| Crystal | Symmetry | Method | Refractive index at 589 nm |
|---|---|---|---|
| triclinic C$_{2}$H$_{5}$KN$_{3}$O$_{4}$PS | #2 | ML-r2SCAN+rVV10 shifted to the HSE06 gap | 1.70 |
| orthorhombic FeK$_{2}$Cl$_{4}$ | #55 | ML-r2SCAN+U shifted to the HSE06 gap | 1.70 |
| triclinic BaSi$_{7}$Sb$_{10}$ | #1 | ML-r2SCAN shifted to the HSE06 gap | 4.74 |
| BiCuSnTe3 | P21/m | ML-r2SCAN+rVV10 shifted to the HSE06 gap | 5.16 |